Rough figures, taken from calculations and perturbed at random

| formula | symmetry | system | theory | remark | result |
|---|---|---|---|---|---|
| o-HfO2 | Pca21, no. 29 | (Si(Hf)–N(O)) defect complex | approximate DFT-HSE06 | N_O–Si_Hf(+5) has rearranged away from the named sites; N_O–Si_Hf(+5) may not be converged; N_O–Si_Hf(+4) has rearranged away from the named sites | (4+/5+) CTL above the VBM 1.55 eV |
| Si | - | (Co(i)–Sn(Si)) defect complex | approximate DFT-HSE06 | at or just beyond a band edge in HSE06 | (0/1+) CTL above the VBM 0.86 eV |
| gallium nitride GaN | - | (S(N)–Cd(Ga)) defect complex | approximate DFT-HSE06 | - | (0/1+) CTL above the VBM -0.04 eV |
| bixbyite In2O3 | Ia-3, no. 206 | (V(In)–Mg(In)) defect complex | approximate DFT-HSE06 | - | (1-/0) CTL above the VBM 1.47 eV |
| aluminum nitride AlN | - | (V(N)–Y(Al)) defect complex | approximate DFT-HSE06 | - | (2+/3+) CTL above the VBM 0.25 eV |
| beta-Ga2O3 | C2/m | Ge on Ga's site next to Zn on Ga's site | approximate DFT-HSE06 | - | (0/1+) CTL above the VBM 0.98 eV |